Machine-learning estimates, not calculations

Crystal & Symmetry & System & Theory & Remark & Result \\
\hline
ferroelectric orthorhombic HfO2 & - & pair made of a substitutional W impurity at the Hf site and a Hf-site vacancy (W_Hf–V_Hf) & surrogate HSE & shallow levels aren't counted & (-5/-8) thermodynamic transition level above the valence band edge 5.62 eV \\
low quartz (SiO2) & - & pair made of a substitutional Sc impurity at the Si site and a F interstitial (Sc_Si–F_i) & ML-HSE & shallow levels aren't counted & (0/-1) thermodynamic transition level above the valence band edge 2.11 eV \\
4H-SiC & P63mc, No. 186 & pair made of a substitutional S impurity at the Si site and a Mn interstitial (S_Si–Mn_i) & surrogate HSE & - & E_b (Fermi energy at the valence band edge, positive = bound) -2 eV \\
corundum Al2O3 & R-3c, No. 167 & Mo hopping between interstitial positions, q=+4 & surrogate HSE & - & migration barrier 4 eV \\